Approximate values: calculated results with some random noise added.

The predicted electron injection barrier for a film of Ti₀.₆Al₀.₄O₁.₈ on ML MoS₂ (remark: a learned potential made the glass; this method failed its lab check), using approximate r2SCAN with hybrid band edges, is 0.77 eV.
Q: What is the approximate r2SCAN+rVV10 with HSE06 band edges electron injection barrier for tetragonal AlGaAs₂(100) [zincblende (110)] contacted by cubic Co₂FeAl(110) (remark: this method failed a lab check: a barrier's change between two metals on one substrate)? A: 1.04 eV.
We consider the wolframite-structured MgWO₄(−111)/Ni(111) interface, for which the approximate r2SCAN+rVV10 with HSE06 band edges electron injection barrier is about 0.70 eV.
Next is P6/mmm ThNi2(10-11) on Pnnm RuAs2(010) (remark: this method failed a lab check: a barrier's change between two metals on one substrate), where approximate r2SCAN+rVV10 with HSE06 band edges puts the electron injection barrier at -0.1 eV.
The approximate r2SCAN+rVV10 with HSE06 band edges prediction for the electron injection barrier of Fm-3m Co2FeSi(110) on F-43m AlSb(110) (remark: this method failed a lab check: a barrier's change between two metals on one substrate) is about 0.89 eV.
The electron injection barrier obtained with approximate r2SCAN with HSE06 band edges for a ScCo contact to F-terminated diamond(110) (remark: this method failed its lab check) is 3.41 eV.
Entry for a TiRh₃ contact to Si(100) (remark: this method failed its lab check): approximate r2SCAN with HSE06 band edges electron injection barrier = 1.14 eV.
The approximate r2SCAN+rVV10 with HSE06 band edges electron injection barrier for cubic KNiF₃(100) contacted by cubic Y₂C₃(100) (remark: this method failed a lab check: a barrier's change between two metals on one substrate) is about 1.81 eV.
Note that the approximate r2SCAN with HSE06 band edges electron injection barrier for a ScCo contact to Ge(110) (remark: this method failed its lab check) is 0.30 eV.
Based on approximate r2SCAN with HSE06 band edges, the electron injection barrier for a ReB₂ contact to Si(111) (remark: this method failed its lab check) is estimated at 0.34 eV.
The short answer is that the approximate r2SCAN+rVV10 with HSE06 band edges electron injection barrier for the K2NiF4-structured Sr₂TiO₄(001)/Rh(111) interface is about 1.3 eV.
The electron injection barrier for ML SnSe supported on Zn(0001) (remark: this method failed a lab check: a barrier's change between two contacts, against spectra), according to approximate r2SCAN+rVV10 with HSE06 band edges, is about 0.32 eV.
